Surrogate-model predictions

Pbam Ti9Se2(010) on I4/mmm Pt2Si(112) / ML-estimated r2SCAN+rVV10 / work of separation: 2.56 J/m²
molybdenum disilicide-type MoSi2(001)–Ni(111) interface / ML-estimated r2SCAN+rVV10 (remark: this method has passed no lab check, and failed one on pairs that react) / work of separation: 4.58 J/m²
cubic NbO(100) grown on tetragonal FeNi(101) / ML-estimated r2SCAN+rVV10 / work of separation: 3.93 J/m²
cubic PbTiO3(110) grown on cubic AgBr(100) / ML-estimated r2SCAN+rVV10 / work of separation: 0.48 J/m²
Pm-3m HoRh(100) on Cmcm TaB(001) / ML-estimated r2SCAN+rVV10 / work of separation: 4.68 J/m²
cubic Fe(110) grown on orthorhombic Bi2Al4O9(010) / ML-estimated r2SCAN+rVV10 (remark: this method failed a lab check: work of separation) / work of separation: 0.54 J/m²
cubic LaRh2(110) grown on hexagonal MgB2(10-11) / ML-estimated r2SCAN+rVV10 / work of separation: 3.09 J/m²
cubic RuAl(110) grown on cubic Bi2Ru2O7(110) / ML-estimated r2SCAN+rVV10 / work of separation: 2.78 J/m²